Surrogate-model predictions

| Compound | System | Method | Charge-conserving binding energy for Cl_O(+1) + Na_Al(-1) → Cl_O–Na_Al(0) [eV] |
|---|---|---|---|
| α-Al2O3 | Cl on the O sublattice with Na substituting for Al as its nearest neighbour | surrogate HSE06 | 1.46 |